Machine-learning estimates for real and hypothetical materials:

Calculations on Ag2Au8Sn [C2/m, No. 12] with ML-r2SCAN yield an average sound speed v_avg of 1.28 km s⁻¹.

Calculations on MgCr2(PO4)2F2 [P-1, No. 2] with ML-r2SCAN+U yield an average sound speed v_avg of 4.33 km s⁻¹.

Calculations on BaIn9Br3O14F [C2/m, No. 12] with ML-r2SCAN yield an average sound speed v_avg of 2.56 km s⁻¹.

With ML-r2SCAN, we obtain for MnPdSb [F-43m, No. 216] an average sound speed v_avg of 2.17 km s⁻¹.